Rough figures, taken from calculations and perturbed at random.

We consider Cu as an interstitial at the interface of Si0.75Ge0.25 on Si(110) (1.19×10¹⁴ per cm²) (remark: the alloy is an ordered stand-in), for which the approximate DFT-HSE06 interstitial site energy in the bulk-like region of Si0.75Ge0.25, referenced to the main interfacial site is about 0.1 eV.
For germanium sitting on gallium or indium sites where the In0.5Ga0.5As layer meets the underlying InP(001) (1.43×10¹⁴ per cm²), approximate DFT-r2SCAN gives the ΔE_seg (InP bulk → interface) as -0.18 eV.
Applied to ScOBr/CdBr2 bilayer (remark: this method failed a lab check: barrier for holes), approximate r²SCAN+rVV10 with HSE06 band edges gives the valence band offset (CdBr2 relative to ScOBr) as -0.43 eV.
For In0.5Al0.5P on In0.5Ga0.5P(001) with H incorporated interstitially at the interface (1.55×10¹⁴ per cm²), approximate DFT-r2SCAN gives the ΔE_seg (In0.5Ga0.5P bulk → interface) as about 0.08 eV.
With the approximate DFT-HSE06 functional, the three-dimensional migration energy for Zn migration by the interstitial mechanism in Y3Al5O12 (Ia-3d, garnet, charge +2) works out to about 1.11 eV.
For a system consisting of B on Ga's site next to Ga on As's site in zinc-blende GaAs (F-43m) (remark: B_Ga–Ga_As can rearrange into a lower defect), the approximate DFT-r2SCAN (-/0) defect level above the top of the valence band is -0.04 eV.
Checked the approximate dielectric-dependent hybrid + spin-orbit coupling valence band offset (YScO3 relative to Ba0.5Sr0.5Sn0.25Ti0.75O3) for the YScO3/Ba0.5Sr0.5Sn0.25Ti0.75O3 heterojunction, (001) orientation, at the in-plane lattice constant of Ba0.5Sr0.5Sn0.25Ti0.75O3 and got about -0.04 eV.
